Estimates, from a fitted model

# ML-estimated E_g [eV]; ML-estimated volume per atom [Å³]
P21/c CdH4C3O0.04S0.96IN3: 3.5, 15.63
Sr2P0.16Ti1.84MnO8: 2.3, 12.28
Rb3TaO4: 4.7, 21.2
NaSr2Nb3O10: 3.5, 13.54
In2FeSe0.43S3.57: 1.3, 22.4
SnGe0.95Si0.05S3: 2.3, 24.7
LiMnBi: 0.35, 22.8
K2VCuTe4: 0.9, 32.6
P4mm Ba0.9Co0.1ErFeCuO5: 1.6, 12.55
I-42m K2CdGeS4: 3.3, 24.7
I-42d Zn0.9Mg0.1SnAs2: 0.74, 25.3
Zn0.89Mn0.11Te: 2.3, 28.3
P42/mnm Cu0.98Ag0.02PS3: 2.2, 21.0
GdO3: 3.9, 12.38
CoTa0.36Nb1.64O6: 2.5, 11.35
Na4Zn(SiS3)2: 3.6, 21.8
Sr5H6C2F2: 2.5, 15.60
Ce0.9Sm0.1O2: 3.1, 13.37
Li0.98Na0.02InTe2: 1.8, 32.2
Ge0.75Si0.25O2: 5.7, 12.71
BaCo2Ge2O7: 2.9, 13.95
Ge0.969Ga0.026Mo0.0049W0.0001O2: 4.7, 12.15
InLi3Sb2: 0.75, 23.0
Pnma Y0.03Eu0.97FeO3: 1.9, 11.56